{"compound": "Ge3Lu2Mg3O18Y4", "space_group": "#5", "system": "(31-1) surface plane", "method": "ML-DFT (r2SCAN)", "ionization energy [eV]": 6.07}
{"compound": "AgF2O2Rb3", "space_group": "#35", "system": "(001) surface plane", "method": "ML-r²SCAN+rVV10", "ionization energy [eV]": 3.23}